# Output of a DFT surrogate for real and hypothetical materials (not calculations)

Within ML-r2SCAN, Zr6InIr7Pt2 (space group Pm-3) is found to have an unscreened plasma frequency of 2.99 eV.
LaAgAl2 (space group Cmcm) was studied in ML-r2SCAN, where its bulk modulus K equals 74 GPa.
a SrBiSe3(001) slab (space group P2_12_12_1) was studied in ML-r2SCAN, where its ionization energy equals 5.20 eV.
Within an ML model of the study of adsorption in HSE06 (starting from r2SCAN+rVV10's structures), the (010) surface of KGdMnSe3 (space group Cmcm) is found to have a CO adsorption energy (HSE06) of -0.14 eV.
Within ML-r2SCAN, a ZrNbAl(001) slab (space group Pmm2) is found to have a γ_surf of 1.99 J/m².
Within ML-r2SCAN, a Sb5NbS4(001) slab (space group I4/m) is found to have an E_vac − E_F of 4.42 eV.
Within an ML model of a dielectric-dependent hybrid + spin-orbit coupling, the calcium zirconate/Ba0.5Sr0.5Zr0.25Sn0.75O3 heterojunction grown on CaZrO3(001) (remark: this method failed a lab check) is found to have a hole barrier from CaZrO3 into Ba0.5Sr0.5Zr0.25Sn0.75O3 of 0.24 eV.
Within ML-r2SCAN, a MnPtGe(210) slab (space group Pnma) is found to have an E_vac − E_F of 4.65 eV.
Within ML-r2SCAN, a SrLi2ICl3(110) slab (space group Pna2_1) is found to have an ionization energy of 6.89 eV.
The point defect Se_Bi in Hf2RuPdBi2 (space group I-42d) (in the growth that favours it most) was studied in ML-r2SCAN with HSE06 band edges (remark: further charges may be stable), where its defect formation enthalpy with the Fermi energy at midgap equals 1.88 eV.
Within ML-r2SCAN, crystalline NbN on amorphous HfSiO4 (remark: a learned potential made the glass) is found to have an unrelaxed W_ad of 1.34 J/m².
Tc-doped hcp-Co at 450 K was studied in ML-r2SCAN, where its Gibbs free energy of grain boundary segregation equals -0.22 eV.
The point defect Cl_O in SrO2 (strontium peroxide) (space group C2/c) was studied in ML-HSE06 (remark: further charges may be stable), where its (+/0) donor level above the valence band equals 1.51 eV.
The point defect N_O in Li4GeO4 (lithium orthogermanate) (space group Cmcm) was studied in ML-r2SCAN with HSE06 band edges (remark: further charges may be stable), where its (+/0) donor level above the valence band equals 1.41 eV.
Within ML-r2SCAN+rVV10 with HSE06 band edges, the orthorhombic barium titanate (100)/tetragonal tin dioxide (110) heterojunction is found to have a hole barrier from BaTiO3 into SnO2 of 0.64 eV.
a RhNbSn2(100) slab (space group P2_1/m) was studied in ML-r2SCAN+rVV10, where its E_vac − E_F equals 4.46 eV.